monoclinic RbGa$_{2}$S$_{3}$F (P2$_{1}$/m, no. 11) / ML-r2SCAN+rVV10 (remark: without LO-TO splitting) / highest-frequency Γ mode without LO–TO splitting 528 cm⁻¹